Predictions of a model fitted to DFT for known or invented materials.

Formula, Functional, Schottky barrier Φn [eV]
Os(0001)–V2O5(001) interface, ML-r²SCAN+rVV10 with HSE06 band edges, 0.47
RuAl(110) on NaTaO3(120) (orthorhombic perovskite structure), ML-r²SCAN+rVV10 with HSE06 band edges, 0.32
La(001)–PbWO4(001) interface, ML-r²SCAN+rVV10 with HSE06 band edges, 0.84
Ba(110) on K-ended KMgF3(001) (cubic perovskite structure), ML-r²SCAN+rVV10 with HSE06 band edges, 1.89
Pd(111)–SrO(001) interface, ML-r²SCAN+rVV10 with HSE06 band edges, 2.85
Mo(110)–Li2O(111) interface, ML-r²SCAN+rVV10 with HSE06 band edges, 4.78
Fe(110)–Na2O(111) interface, ML-r²SCAN+rVV10 with HSE06 band edges, 2.42
Ni(111)–CaWO4(112) interface, ML-r²SCAN+rVV10 with HSE06 band edges, 1.42
Li(110)–Ta2O5(100) interface, ML-r²SCAN+rVV10 with HSE06 band edges, 0.41
CoAl(110) on La2O3(0001) (A-type sesquioxide structure), ML-r²SCAN+rVV10 with HSE06 band edges, 2.11
Ag(001)–GaN(10−10) interface, ML-r²SCAN+rVV10 with HSE06 band edges, 1.41
Co(0001)–Na2O(111) interface, ML-r²SCAN+rVV10 with HSE06 band edges, 2.55